# Neural-network predictions for known or invented materials (not calculations)

Task: estimate the ML-r²SCAN+rVV10 result for amorphous Si74Mg26 oxynitride with 32% N (remark: a learned potential made the glass).
Answer: mass density (ρ) 2.74 g cm⁻³

Q: What does ML-r²SCAN+rVV10 give for amorphous silicon lanthanum oxynitride (Si0.93La0.07O0.694N0.848) (remark: a learned potential made the glass)?
A: The mass density (ρ) is 3.11 g cm⁻³.

Q: What does ML-r²SCAN+rVV10 give for a-Ge0.54S0.34Te0.12 (remark: a learned potential made the glass)?
A: The mass density (ρ) is 4.32 g cm⁻³.

Q: What does ML-r²SCAN+rVV10 give for amorphous In70W13Sn13Hf4 oxide (remark: a learned potential made the glass)?
A: The mass density (ρ) is 7.03 g cm⁻³.

Q: What does ML-r²SCAN+rVV10 give for amorphous Ge42Se25Te33 (remark: a learned potential made the glass)?
A: The mass density (ρ) is 5.09 g cm⁻³.

Task: estimate the ML-r²SCAN+rVV10 result for amorphous scandium boron lanthanum oxynitride (Sc0.53B0.36La0.11O0.6N0.6) (remark: a learned potential made the glass).
Answer: mass density (ρ) 3.80 g cm⁻³

Q: What does ML-r²SCAN+rVV10 give for a-SiTiZrOx (Si:Ti:Zr = 71:15:14) (remark: a learned potential made the glass)?
A: The mass density (ρ) is 2.74 g cm⁻³.

Task: estimate the ML-r²SCAN+rVV10 result for amorphous indium gallium tin oxide (Ga/(In+Ga+Sn) = 0.23, Sn/(In+Ga+Sn) = 0.17) (remark: a learned potential made the glass).
Answer: mass density (ρ) 6.53 g cm⁻³

Q: What does ML-r²SCAN give for amorphous Co35Fe49B10Hf6 (remark: a learned potential made the glass)?
A: The mass density (ρ) is 8.65 g cm⁻³.

Q: What does ML-r²SCAN+rVV10 give for a-Se0.56As0.35Ge0.09 (remark: a learned potential made the glass)?
A: The mass density (ρ) is 4.35 g cm⁻³.

Task: estimate the ML-r²SCAN+rVV10 result for a-Ti0.5Al0.32Hf0.18Ox (remark: a learned potential made the glass).
Answer: mass density (ρ) 4.91 g cm⁻³

Q: What does ML-r²SCAN+rVV10 give for a-Se0.52Te0.42As0.06 (remark: a learned potential made the glass)?
A: The mass density (ρ) is 5.03 g cm⁻³.

Task: estimate the ML-r²SCAN+rVV10 result for a-Ge0.65Nb0.23W0.12Ox (remark: a learned potential made the glass).
Answer: mass density (ρ) 3.97 g cm⁻³

Q: What does ML-r²SCAN+rVV10 give for a-Ta0.59Zr0.24La0.17Ox (remark: a learned potential made the glass)?
A: The mass density (ρ) is 7.12 g cm⁻³.

Task: estimate the ML-r²SCAN+rVV10 result for amorphous silicon germanium oxide (Ge/(Si+Ge) = 0.15) (remark: a learned potential made the glass).
Answer: mass density (ρ) 2.44 g cm⁻³

Task: estimate the ML-r²SCAN+rVV10 result for a-Mg0.81Nb0.19Ox (remark: a learned potential made the glass).
Answer: mass density (ρ) 3.64 g cm⁻³

Q: What does ML-r²SCAN give for amorphous Co36Ni29B35 (remark: a learned potential made the glass)?
A: The mass density (ρ) is 7.89 g cm⁻³.

Task: estimate the ML-r²SCAN+rVV10 result for a-Sb0.64Ge0.14S0.14Zn0.08 (remark: a learned potential made the glass).
Answer: mass density (ρ) 5.61 g cm⁻³

Task: estimate the ML-r²SCAN+rVV10 result for a-AlYInOx (Al:Y:In = 70:25:5) (remark: a learned potential made the glass).
Answer: mass density (ρ) 3.94 g cm⁻³

Q: What does ML-r²SCAN give for Fe0.75Mg0.16B0.09 amorphous alloy (remark: a learned potential made the glass)?
A: The mass density (ρ) is 6.23 g cm⁻³.

Task: estimate the ML-r²SCAN+rVV10 result for a-Ti0.45Nb0.29Zr0.15Hf0.11Ox (remark: a learned potential made the glass).
Answer: mass density (ρ) 5.00 g cm⁻³

Q: What does ML-r²SCAN+rVV10 give for amorphous Ba52B36Si12 oxide (remark: a learned potential made the glass)?
A: The mass density (ρ) is 4.45 g cm⁻³.

Task: estimate the ML-r²SCAN+rVV10 result for amorphous zinc tin oxide (Zn0.81Sn0.19O1.19) (remark: a learned potential made the glass).
Answer: mass density (ρ) 5.89 g cm⁻³

Task: estimate the ML-r²SCAN+rVV10 result for a-As0.45Se0.3Si0.25 (remark: a learned potential made the glass).
Answer: mass density (ρ) 3.82 g cm⁻³

Q: What does ML-r²SCAN+rVV10 give for amorphous Hf67Ta33 oxide (remark: a learned potential made the glass)?
A: The mass density (ρ) is 8.96 g cm⁻³.

Task: estimate the ML-r²SCAN+rVV10 result for a-Al0.54Hf0.26Ta0.2Ox (remark: a learned potential made the glass).
Answer: mass density (ρ) 6.31 g cm⁻³

Task: estimate the ML-r²SCAN+rVV10 result for a-Si0.68La0.25Al0.07Ox (remark: a learned potential made the glass).
Answer: mass density (ρ) 3.51 g cm⁻³

Task: estimate the ML-r²SCAN+rVV10 result for amorphous Hf53B20Sc14Zr13 oxide (remark: a learned potential made the glass).
Answer: mass density (ρ) 7.09 g cm⁻³

Task: estimate the ML-r²SCAN+rVV10 result for amorphous silicon tantalum oxynitride (Si0.62Ta0.38O1.118N0.715) (remark: a learned potential made the glass).
Answer: mass density (ρ) 5.24 g cm⁻³

Q: What does ML-r²SCAN+rVV10 give for a-Ag0.4S0.31Ge0.16Se0.13 (remark: a learned potential made the glass)?
A: The mass density (ρ) is 5.90 g cm⁻³.

Task: estimate the ML-r²SCAN result for W0.66B0.28Si0.06 amorphous alloy (remark: a learned potential made the glass).
Answer: mass density (ρ) 15.99 g cm⁻³

Task: estimate the ML-r²SCAN+rVV10 result for amorphous Si83B10Ca7 oxynitride with 14% N (remark: a learned potential made the glass).
Answer: mass density (ρ) 2.37 g cm⁻³